Surrogate-model predictions for possibly hypothetical materials (not calculations)

| Compound | Symmetry | System | Theory | Remark | Transition level above valence band (+1/0) [eV] |
|---|---|---|---|---|---|
| PbTi2SnO6 | P4/mmm | native Ti interstitial (Ti_i) | ML-r2SCAN with HSE06 band edges | further charges may be stable | 2.13 |